Formula; Functional; Remark; Work of separation [J/m²]
P43212 Cu2S(100) on P63/mmc SrCuAs(10-10); ML-r2SCAN+rVV10; this method failed a lab check; 1.07
β-Mn-type Mo₃Al₂C(100) on a cubic GaP(110) substrate; ML-r2SCAN+rVV10; this method failed a lab check; 2.20
monoclinic BiO₂(100) on a cubic PbSe(110) substrate, lattice match 3; ML-r2SCAN+rVV10; this method failed a lab check; 0.60
cubic Mo₃Ga(100) on an orthorhombic FeP₂(010) substrate, lattice match 3; ML-r2SCAN+rVV10; this method failed a lab check; 3.40
cubic LaSe(100) on an Ag₂ZnGeS₄(010) [Pc] substrate, lattice match 2; ML-r2SCAN+rVV10; this method failed a lab check; 1.25
cubic AlP(110) on an orthorhombic ScAlO₃(100) substrate; ML-r2SCAN+rVV10; this method failed a lab check; 1.47
hexagonal HfB₂(101̄1) on an AlB2-type YbSi₂(112̄0) substrate; ML-r2SCAN+rVV10; this method failed a lab check; 2.40
hexagonal Pm(0001) on a hexagonal Li₃As(101̄1) substrate; ML-r2SCAN+rVV10; this method failed a lab check; 1.10
cubic LaPb₃(110) on a cubic InP(110) substrate; ML-r2SCAN+rVV10; this method failed a lab check; 1.10
cubic MgSe(100) on a rhombohedral AlF₃(011̄2) substrate; ML-r2SCAN+rVV10; this method failed a lab check; 0.57
spinel MgSc₂S₄(110) on a hexagonal Ta₅N₆(0001) substrate; ML-r2SCAN+rVV10; this method failed a lab check; 1.76
body-centered cubic Nb(110) on a TiSi₂(001) [Fddd] substrate; ML-r2SCAN+rVV10; this method failed a lab check; 4.33
cubic CrN(100) on a tetragonal CuInS₂(101) substrate; ML-r2SCAN+rVV10; this method failed a lab check; 0.86
SnSe(100) [Pnma] on a cubic TiN(100) substrate; ML-r2SCAN+rVV10; this method failed a lab check; 0.70
I41/amd NbBO4(100) on F-43m HoNiSb(110); ML-r2SCAN+rVV10; this method failed a lab check; 1.78
hexagonal Nb₃S₄(101̄0) on a hexagonal WC(101̄0) substrate, lattice match 2; ML-r2SCAN+rVV10; this method failed a lab check; 1.98
bct In(101) on a grossite CaAl₄O₇(100) substrate, lattice match 2; ML-r2SCAN+rVV10; this method failed a lab check; 0.45
body-centered cubic Na(110) on an orthorhombic AlTaO₄(010) substrate; ML-r2SCAN+rVV10; this method failed a lab check; 0.91
Pnnm CrB4(001) on Fm-3m Au(111), fit 2; ML-r2SCAN+rVV10; this method failed a lab check; 2.79
P4/mmm MnAl(001) on Pm-3m TmMg(100); ML-r2SCAN+rVV10; this method failed a lab check; 2.84
Fd-3m C(100) on I41/amd BaAg2O2(001); ML-r2SCAN+rVV10; this method failed a lab check; 1.64
cubic Xe(100) on a B1 KF(100) substrate; ML-r2SCAN+rVV10; this method failed a lab check; 0.12
zircon-type NbBO₄(110) on a hexagonal MoTe₂(0001) substrate; ML-r2SCAN+rVV10; this method failed a lab check; 0.32
NiAs-type RhTe(101̄1) on a tetragonal Ba₄As₂O(001) substrate; ML-r2SCAN+rVV10; this method failed a lab check; 1.09